formula & space group & functional & result \\
\hline
orthorhombic Hf5Ru6Sc & No. 71 & ML-DFT (r2SCAN) & reflectance (dip in reflectance) 45.1 % \\
monoclinic BaSr2Ga2Sb4 & No. 12 & ML-r2SCAN+rVV10 & hydrostatic bulk modulus 34 GPa \\
tetragonal PbHfO4 & No. 88 & ML-DFT (r2SCAN) & electron mass (along c) 0.51 m_e \\
Ba3SrBiO6 & R-3 & ML-DFT (r2SCAN) & Debye temperature of the mean phonon frequency 398 K \\